A machine-learned model estimated all of the following values to approximate the stated functional; they are not calculations or measurements. Some random noise has been added.

Surrogate r2SCAN puts the segregation energy (negative when the best interface site is more stable than a site inside the semiconductor) for a substitutional P atom at the junction of amorphous Ta0.7Ga0.3O2.2 and Si(001) (remark: an idealized interface; a learned potential made the glass) at about -0.4 eV.
For an interstitial S atom at the junction of HfGe2 and Si(110) (remark: an idealized interface), we find the surrogate r2SCAN energy of segregation (dopant at the optimal interface site minus dopant in the semiconductor) to be -3.72 eV.
Q: What is the surrogate r2SCAN interfacial dopant segregation energy for Se occupying one Si site at the junction of In and Si(111) (remark: an idealized interface)? A: -1.8 eV.
In this work, the best-site segregation energy for the B_i defect at the interface between YGe and Si(001) (remark: an idealized interface) at the surrogate r2SCAN level is -3.4 eV.
With the surrogate r2SCAN functional, the interface segregation energy (lowest-energy interface site minus semiconductor bulk site) for the Ge-on-Si substitution in the interfacial region of Mo3Ge/Si(111) (remark: an idealized interface) works out to about 0.1 eV.
For an interface between amorphous Ta0.7Ga0.3O2.2 and Si(001) containing Se on a host lattice site (remark: an idealized interface; a learned potential made the glass), surrogate r2SCAN gives the best-site segregation energy (interface minus semiconductor interior) as -0.6 eV.
If you need the interface segregation energy for N on the Si sublattice at the plane of contact between Ir and Si(110) (remark: an idealized interface), surrogate r2SCAN gives about -4.0 eV.
Density functional theory with surrogate r2SCAN puts the interface segregation energy (lowest-energy interface site minus semiconductor bulk site) for the Al_Ge substitutional defect at the Ge(111) face beneath a layer of PtSi (remark: an idealized interface) at about -1.1 eV.
The value we adopt for the surrogate r2SCAN segregation energy (minimum dopant energy over interface sites minus its energy within the semiconductor) of interstitial Cu at the interface of Si(001) with an overlayer of Ti3Sb (remark: an idealized interface) is -2.0 eV.
Turning to a substitutional B atom at the ZrGe2/SiGe(110) interface (remark: an idealized interface), the surrogate r2SCAN segregation energy per dopant atom amounts to about -0.4 eV.
We report the surrogate r2SCAN bulk-to-interface segregation energy for the amorphous PrYO3/Ge(001) heterointerface hosting an interstitial Hf atom (remark: an idealized interface; a learned potential made the glass) as about -4.89 eV.
The surrogate r2SCAN functional places the interface segregation energy (referenced to the dopant inside the semiconductor, negative if the best interface site attracts it) for the S-on-Ge substitution at the plane of contact between YSi and Ge(110) (remark: an idealized interface) at -3.52 eV.
The surrogate r2SCAN value of the dopant segregation energy (best interface site relative to the semiconductor interior, negative if the interface is preferred) for the Ru_i defect at the buried interface of YS (relaxed from COD 1539528)-covered Si(111) (remark: an idealized interface) is -0.74 eV.
For an extra Mo atom between lattice sites at the interface that Ge(111) forms with Er5Si3 (remark: an idealized interface), the minimum segregation energy (interface minus semiconductor interior, at the most favourable site) at the surrogate r2SCAN level of theory is -3.45 eV.
At the surrogate r2SCAN level, the energy of segregation (dopant at the optimal interface site minus dopant in the semiconductor) for interstitial C at the interface of Ge(001) with an overlayer of La (fcc) (remark: an idealized interface) is -4.47 eV.
Here the bulk-to-interface segregation energy for substitutional Ga at the interface that SiGe(001) forms with Rh2Ge (remark: an idealized interface) is given by surrogate r2SCAN as -0.11 eV.
With exchange and correlation described by surrogate r2SCAN, the interface segregation energy for the Pd2Ga/Si(110) interface with In occupying one Si site (remark: an idealized interface) is -1.5 eV.
